Estimated by a model fitted to DFT

Crystal	Theory	Remark	Work of separation W_sep [J/m²]
Lu(10-11) (P63/mmc)/OsAl2(101) (I4/mmm) stack	ML-r²SCAN+rVV10	this method failed a lab check: work of separation	3.4
LaRu2(110) (Fd-3m)/Ti5Al2C3(0001) (R-3m) stack	ML-r²SCAN+rVV10	-	4.2
CuBSe2(101) (I-42d)/MgTiO3(01-12) (R-3) stack	ML-r²SCAN+rVV10	-	0.7
film of Pt(111) on BaF2(111)	ML-r²SCAN+rVV10	this method failed a lab check: a work of adhesion's change between two substrates	0.6
Cu(111) (Fm-3m)/MnO(100) (Fm-3m) stack	ML-r²SCAN+rVV10	this method failed a lab check: work of separation	1.3
Pd13Te3(100) (Fd-3m)/Te(10-10) (P3121) stack	ML-r²SCAN+rVV10	this method failed a lab check: work of separation	1.7
R-3m Al4C3(0001) on P3121 GaAsO4(0001)	ML-r²SCAN+rVV10	-	1.3
Zr5Al3C(0001) (P63/mcm)/LaSeF(0001) (P63/mmc) stack	ML-r²SCAN+rVV10	this method failed a lab check: work of separation	1.8
Ho(0001) (P63/mmc)/Zr(10-10) (P63/mmc) stack	ML-r²SCAN+rVV10	-	2.9
LiPd(10-11) (P-6m2)/YScO3(110) (Pnma) stack	ML-r²SCAN+rVV10	this method failed a lab check: work of separation	1.8
Cmcm ScSi(010) on R-3m RbYS2(10-14)	ML-r²SCAN+rVV10	this method failed a lab check: work of separation	1
Co2FeAl(100) (Fm-3m)/ThTe(110) (Pm-3m) stack	ML-r²SCAN+rVV10	-	3.3